monoclinic HfBa2Cs2Si2O9 in P2_1/c, No. 14, interstitial Ba diffusion, ion charge: 2, path: the easiest / ML-r2SCAN on a learned potential's paths / migration barrier: 0.66 eV
orthorhombic CoLiTl2Cl6 in Immm, No. 71, vacancy-mediated Cl self-diffusion, ion charge: -1, path: the easiest / ML-r2SCAN+U+rVV10 on a learned potential's paths / migration barrier: 0.53 eV